{"formula": "HgN2F3", "sg": "C2/m", "xc": "ML-r²SCAN+rVV10", "estimated band gap [eV]": 3.58}